A fitted model's guesses for known or invented materials (not first-principles results):

1. NaSbO3/CaTiO3 on CaTiO3(001): an ML model of a dielectric-dependent hybrid + SOC (remark: this method failed a lab check) CBM of CaTiO3 relative to NaSbO3 1.10 eV